Estimates from a network trained on simulations for real and hypothetical materials:

Calculations on a-Be0.5Hf0.5O0.91N0.39 in contact with 4H-SiC with ML-r2SCAN with hybrid band edges (remark: a learned potential made the glass; this method failed a lab check) yield a ΔEc (Be0.5Hf0.5O0.91N0.39 relative to 4H-SiC) of 0.54 eV.
Calculations on a-Zr0.9Lu0.1O1.95 in contact with AlGaAs2 with ML-r2SCAN with hybrid band edges (remark: a learned potential made the glass; this method failed a lab check) yield a ΔEc (Zr0.9Lu0.1O1.95 relative to AlGaAs2) of 0.84 eV.
Calculations on a-Pr0.7Ho0.3O1.5 in contact with GaN with ML-r2SCAN with hybrid band edges (remark: a learned potential made the glass; this method failed a lab check; 4f levels left out) yield a ΔEc (Pr0.7Ho0.3O1.5 relative to GaN) of 1.40 eV.
Calculations on a-SmO1.09N0.27 in contact with Si with ML-r2SCAN with hybrid band edges (remark: a learned potential made the glass; this method failed a lab check; 4f levels left out) yield a ΔEc (Sm1O1.09N0.27 relative to Si) of 1.07 eV.
With ML-r2SCAN with hybrid band edges, we obtain for a-Hf0.9Zn0.1O1.9 in contact with GaN (remark: a learned potential made the glass; this method failed a lab check) a ΔEc (Hf0.9Zn0.1O1.9 relative to GaN) of 1.80 eV.
Calculations on a-Ti0.7Sc0.3O1.13N0.48 in contact with 4H-SiC with ML-r2SCAN with hybrid band edges (remark: a learned potential made the glass; this method failed a lab check) yield a ΔEc (Ti0.7Sc0.3O1.13N0.48 relative to 4H-SiC) of -0.80 eV.
Calculations on a-Si0.8Ga0.2O1.38N0.35 in contact with monolayer WS2 with ML-r2SCAN with hybrid band edges (remark: a learned potential made the glass; this method failed a lab check) yield a ΔEc (Si0.8Ga0.2O1.38N0.35 relative to WS2) of 1.73 eV.
Calculations on a-B0.9Al0.1O1.5 in contact with Si with ML-r2SCAN with hybrid band edges (remark: a learned potential made the glass; this method failed a lab check) yield a ΔEc (B0.9Al0.1O1.5 relative to Si) of 3.53 eV.
With ML-r2SCAN with hybrid band edges, we obtain for a-Ca2Nb2O7 in contact with 4H-SiC (remark: a learned potential made the glass; this method failed a lab check) a ΔEc (Ca2Nb2O7 relative to 4H-SiC) of -0.25 eV.
With ML-r2SCAN with hybrid band edges, we obtain for a-NdTe0.91N0.39 in contact with GaN (remark: a learned potential made the glass; this method failed a lab check; 4f levels left out) a ΔEc (Nd1Te0.91N0.39 relative to GaN) of 0.71 eV.
With ML-r2SCAN with hybrid band edges, we obtain for amorphous Nb0.7Tb0.3S2.2 on GaN (remark: a learned potential made the glass; this method failed a lab check; 4f levels left out) a ΔEc (Nb0.7Tb0.3S2.2 relative to GaN) of 0.74 eV.
With ML-r2SCAN with hybrid band edges, we obtain for a-Ta0.8Tm0.2O2.3 in contact with GaN (remark: a learned potential made the glass; this method failed a lab check; 4f levels left out) a ΔEc (Ta0.8Tm0.2O2.3 relative to GaN) of 1.42 eV.
Calculations on a-Zr0.8Ga0.2O1.38N0.35 in contact with GaN with ML-r2SCAN with hybrid band edges (remark: a learned potential made the glass; this method failed a lab check) yield a ΔEc (Zr0.8Ga0.2O1.38N0.35 relative to GaN) of 0.95 eV.
Calculations on a-GaO1.09As0.27 in contact with Ge with ML-r2SCAN with hybrid band edges (remark: a learned potential made the glass; this method failed a lab check) yield a ΔEc (Ga1O1.09As0.27 relative to Ge) of 0.40 eV.
Calculations on amorphous B0.9Sc0.1S1.29N0.14 on 4H-SiC with ML-r2SCAN with hybrid band edges (remark: a learned potential made the glass; this method failed a lab check) yield a ΔEc (B0.9Sc0.1S1.29N0.14 relative to 4H-SiC) of 1.61 eV.
With ML-r2SCAN with hybrid band edges, we obtain for amorphous Ti0.9Si0.1O1.13Ta0.28 on GaN (remark: a learned potential made the glass; this method failed a lab check) a ΔEc (Ti0.9Si0.1O1.13Ta0.28 relative to GaN) of 0.64 eV.
With ML-r2SCAN with hybrid band edges, we obtain for a-Hf0.7Al0.3O1.85 in contact with SiGe (remark: a learned potential made the glass; this method failed a lab check) a ΔEc (Hf0.7Al0.3O1.85 relative to SiGe) of 2.14 eV.
Calculations on a-Si0.7Ge0.3O1.22N0.52 in contact with GaSb with ML-r2SCAN with hybrid band edges (remark: a learned potential made the glass; this method failed a lab check) yield a ΔEc (Si0.7Ge0.3O1.22N0.52 relative to GaSb) of 2.51 eV.
With ML-r2SCAN with hybrid band edges, we obtain for a-Ta0.9Hf0.1O2.45 in contact with monolayer WSe2 (remark: a learned potential made the glass; this method failed a lab check) a ΔEc (Ta0.9Hf0.1O2.45 relative to WSe2) of 0.32 eV.
With ML-r2SCAN with hybrid band edges, we obtain for a-HoO0.91N0.39 in contact with monolayer WSe2 (remark: a learned potential made the glass; this method failed a lab check; 4f levels left out) a ΔEc (Ho1O0.91N0.39 relative to WSe2) of 2.13 eV.
Calculations on a-Al0.8Ta0.2O1.7 in contact with GaN with ML-r2SCAN with hybrid band edges (remark: a learned potential made the glass; this method failed a lab check) yield a ΔEc (Al0.8Ta0.2O1.7 relative to GaN) of 2.39 eV.
With ML-r2SCAN with hybrid band edges, we obtain for a-Zr0.9Ba0.1O1.9 in contact with GaN (remark: a learned potential made the glass; this method failed a lab check) a ΔEc (Zr0.9Ba0.1O1.9 relative to GaN) of 1.54 eV.
Calculations on amorphous Er0.7Zn0.3O1.35 on GaN with ML-r2SCAN with hybrid band edges (remark: a learned potential made the glass; this method failed a lab check; 4f levels left out) yield a ΔEc (Er0.7Zn0.3O1.35 relative to GaN) of 0.77 eV.
With ML-r2SCAN with hybrid band edges, we obtain for a-Hf0.8Nb0.2O1.8N0.2 in contact with Ge (remark: a learned potential made the glass; this method failed a lab check) a ΔEc (Hf0.8Nb0.2O1.8N0.2 relative to Ge) of 1.74 eV.
Calculations on a-Zn0.7Zr0.3O0.79N0.34 in contact with Ge with ML-r2SCAN with hybrid band edges (remark: a learned potential made the glass; this method failed a lab check) yield a ΔEc (Zn0.7Zr0.3O0.79N0.34 relative to Ge) of 0.90 eV.
With ML-r2SCAN with hybrid band edges, we obtain for a-Al0.9Tm0.1O1.5 in contact with GaSb (remark: a learned potential made the glass; this method failed a lab check; 4f levels left out) a ΔEc (Al0.9Tm0.1O1.5 relative to GaSb) of 2.38 eV.
With ML-r2SCAN with hybrid band edges, we obtain for a-Pr0.7Ba0.3O0.82P0.35 in contact with GaN (remark: a learned potential made the glass; this method failed a lab check; 4f levels left out) a ΔEc (Pr0.7Ba0.3O0.82P0.35 relative to GaN) of 0.72 eV.
Calculations on a-Hf0.7Ta0.3O2.15 in contact with 4H-SiC with ML-r2SCAN with hybrid band edges (remark: a learned potential made the glass; this method failed a lab check) yield a ΔEc (Hf0.7Ta0.3O2.15 relative to 4H-SiC) of 0.64 eV.
With ML-r2SCAN with hybrid band edges, we obtain for a-La0.8Sr0.2O1.4 in contact with GaN (remark: a learned potential made the glass; this method failed a lab check) a ΔEc (La0.8Sr0.2O1.4 relative to GaN) of 1.58 eV.
With ML-r2SCAN with hybrid band edges, we obtain for amorphous Al0.6Si0.4O1.7 on InGaP2 (remark: a learned potential made the glass; this method failed a lab check) a ΔEc (Al0.6Si0.4O1.7 relative to InGaP2) of 3.08 eV.
Calculations on a-HfO0.8N0.8 in contact with 4H-SiC with ML-r2SCAN with hybrid band edges (remark: a learned potential made the glass; this method failed a lab check) yield a ΔEc (Hf1O0.8N0.8 relative to 4H-SiC) of -0.15 eV.
Calculations on amorphous Ta2Zr2O9 on monolayer WSe2 with ML-r2SCAN with hybrid band edges (remark: a learned potential made the glass; this method failed a lab check) yield a ΔEc (Ta2Zr2O9 relative to WSe2) of 0.59 eV.